Output of a DFT surrogate (not simulated directly)

Calculations on BiScS2 (P21/m) with ML-r2SCAN+rVV10 yield an interband ε2 (3 eV) of 10.4.
Calculations on monoclinic ZnWO4 (110) on top of tetragonal Bi2O2Se (103), fit 2 with ML-r2SCAN+rVV10 with HSE06 band edges yield a conduction offset (film less substrate) of 0.89 eV.
With ML-r2SCAN shifted to the HSE06 gap, we obtain for PH13C7SO7 (I-4m2) a refractive index at 589 nm (along c) of 1.63.
With ML-r²SCAN, we obtain for P2ScY (R32) a formation energy with spin-orbit coupling of -1.73 eV/atom.
With ML-HSE06+SOC, we obtain for the junction between AlxGa1−xAs (x = 0.125) and In0.0625Al0.875Ga0.0625As grown on In0.5625Ga0.4375As(001) an estimated first layer's gap of 0.76 eV.
Calculations on In2Mg6N (P4/mmm) with ML-r²SCAN yield an elastic constant (C33) of 90 GPa.
Calculations on Ca3STe2 (Immm) (T/K = 300) with ML-r2SCAN+rVV10 yield a lattice thermal conductivity of 4.6 W/(m K).
With ML-r²SCAN, we obtain for Mg8Ga2As (C2/m) a resistivity times mean free path along best axis of 15.3 ×10⁻¹⁶ Ω m².
With ML-r²SCAN, we obtain for Al5NiZn6 (P2/m) a permittivity at 633 nm (ε1) of -19.3.
With ML-r2SCAN+rVV10, we obtain for CsSe2Sm (R-3m) a hole mass (in the ab plane) of 0.54 m_e.
With ML-r2SCAN+rVV10, we obtain for Eu2IP (R-3m) a spin polarisation of current of 94 %.
Calculations on AuSc3Zn2 (P-3m1) with ML-r²SCAN yield an absorption of a small sphere in water (700 to 1350 nm) of 8.7 μm²/μm³.
With ML-r²SCAN, we obtain for Si4Ni2P4Ir3Rh3 (F-43m) a colour CIELAB (L*) of 73.2.
Calculations on a neutral vacant selenium site (VSe) in Sb2Se7Sr10 (P2_1/c) with ML-r²SCAN yield a change of the net moment by a vacancy of 0.002 μB.
Calculations on Ag3S4Ta (P2/m) with ML-r2SCAN shifted to the HSE06 gap yield a direct absorption at 589 nm of 0.4 per μm.
With ML-r²SCAN, we obtain for Y2VSi3 (P63/mmc) a width of hyperbolic range of 0.000 eV.